Machine-learning estimates, not calculations

Within estimated r2SCAN+rVV10, cubic PtAl(111) on a rhombohedral bismuth telluride (0001) substrate (remark: this method failed a lab check: work of separation) is found to have an ideal work of separation of 1.11 J/m².
tetragonal TiAlN$_{2}$(001) [rock salt (100)] on a rhombohedral Ba$_{3}$As$_{2}$O$_{8}$(0001) substrate was studied in estimated r2SCAN+rVV10 (remark: this method failed a lab check: work of separation), where its ideal work of separation equals 0.75 J/m².
the calcium(001)–spinel-type magnesium gallate (001) interface was studied in estimated r2SCAN+rVV10 (remark: this method failed a lab check: a work of adhesion's change between two substrates), where its ideal work of separation equals 1.3 J/m².
Within estimated r2SCAN+rVV10, hexagonal BaAgP(10$\bar{1}$2) on a rhombohedral RbYS$_{2}$(10$\bar{1}$4) substrate is found to have an ideal work of separation of 0.68 J/m².
Within estimated r2SCAN+rVV10, hexagonal hafnium diboride (0001) on a hexagonal yttrium diboride (10$\bar{1}$1) substrate is found to have an ideal work of separation of 3.51 J/m².
Within estimated r2SCAN+rVV10, Pm-3m SrMg(110) on Fm-3m K2S(110) (remark: this method failed a lab check: work of separation) is found to have an ideal work of separation of 0.53 J/m².
Within estimated r2SCAN+rVV10, rhombohedral nickel(II) sulfide (11$\bar{2}$0) on a tetragonal copper dialuminide (101) substrate is found to have an ideal work of separation of 1.96 J/m².
Within estimated r2SCAN+rVV10, I4/mmm SrGa4(112) on F-43m ZnTe(110) (remark: this method failed a lab check: work of separation) is found to have an ideal work of separation of 0.74 J/m².
oP$_{10}$-CrB$_{4}$(001) on a tetragonal zinc fluoride (101) substrate was studied in estimated r2SCAN+rVV10 (remark: this method failed a lab check: work of separation), where its ideal work of separation equals 1.58 J/m².
Fm-3m Pt(111) on Fd-3m Y2Ti2O7(110) was studied in estimated r2SCAN+rVV10 (remark: this method failed a lab check: work of separation), where its ideal work of separation equals 1.02 J/m².
Within estimated r2SCAN+rVV10, rhombohedral diyttrium carbide (0001) on a monoclinic Ta$_{6}$S(10$\bar{1}$) substrate is found to have an ideal work of separation of 2.36 J/m².
bcc chromium(100) on a cubic hafnium dodecaboride (110) substrate was studied in estimated r2SCAN+rVV10, where its ideal work of separation equals 5.57 J/m².
tetragonal trinickel phosphide (110) on a cubic ruthenium aluminide (100) substrate was studied in estimated r2SCAN+rVV10, where its ideal work of separation equals 4.65 J/m².
Within estimated r2SCAN+rVV10, rhombohedral cadmium chloride (0001) on a hexagonal lead iodide (0001) substrate is found to have an ideal work of separation of 0.17 J/m².
Within estimated r2SCAN+rVV10, cubic Nb$_{3}$Pt(110) on a hexagonal cobalt(10$\bar{1}$0) substrate is found to have an ideal work of separation of 4.35 J/m².
cubic silicon(111) on a cubic aluminum phosphide (111)B substrate was studied in estimated r2SCAN+rVV10, where its ideal work of separation equals 2.05 J/m².
Within estimated r2SCAN+rVV10, orthorhombic yttrium monosilicide (001) on a cubic FeCo(110) substrate is found to have an ideal work of separation of 2.81 J/m².
Within estimated r2SCAN+rVV10, cubic HfRu(100) on a tetragonal Cu$_{2}$ZnSiTe$_{4}$(001) substrate (remark: this method failed a lab check: work of separation) is found to have an ideal work of separation of 2.39 J/m².
Within estimated r2SCAN+rVV10, orthorhombic scandium monosilicide (010) on a bcc niobium(111) substrate is found to have an ideal work of separation of 3.04 J/m².
cubic cobalt chromite (100) on a spinel cobalt(II,III) oxide (100) substrate was studied in estimated r2SCAN+rVV10, where its ideal work of separation equals 3.91 J/m².
Within estimated r2SCAN+rVV10, C49 zirconium disilicide (021) on an orthorhombic TlAgTe(100) substrate (remark: this method failed a lab check: work of separation) is found to have an ideal work of separation of 0.93 J/m².
Within estimated r2SCAN+rVV10, Fd-3m YRh2(110) on P63/mmc Zr(10-10) is found to have an ideal work of separation of 4.28 J/m².
ε-GaSe(0001) on a zircon-type zirconium silicate (100) substrate was studied in estimated r2SCAN+rVV10, where its ideal work of separation equals 0.28 J/m².
α-Ta(100) on a trigonal CaCd$_{2}$As$_{2}$(10$\bar{1}$1) substrate was studied in estimated r2SCAN+rVV10 (remark: this method failed a lab check: work of separation), where its ideal work of separation equals 2.19 J/m².